Estimated by a model fitted to DFT

- RbHoS2(0001) grown on RbSmO2(10-14): ML-estimated r2SCAN+rVV10 work of separation 0.4 J/m²
- Mo2N(001) grown on ThCl4(001): ML-estimated r2SCAN+rVV10 (remark: this method failed a lab check: work of separation) work of separation 1 J/m²